Estimates, from a fitted model

# ML-estimated highest optical mode frequency [meV]; ML-estimated modulus of elasticity [GPa]; ML-estimated enthalpy of formation from the elements [eV/atom]
NbOP2 | 81 198 -1.31
Si0.1Rh0.9 | 36 299 -0.19
O6SSr2Zn | 130 112 -2.50
Br4Ir | 33 21.3 -0.32
O5PSb2 | 130 51 -1.90
La2S5Sn | 42 88 -1.76
Al2CuMo2S2Se6 | 59 62 -0.77
CoO3Sc | 86 279 -2.59